# A fitted model's guesses (not first-principles results)

Crystal & Symmetry & Theory & Effective mass of holes [mₑ] \\
\hline
orthorhombic Na$_2$BO$_2$(OH) & Pnma & ML-r²SCAN & 4.4 \\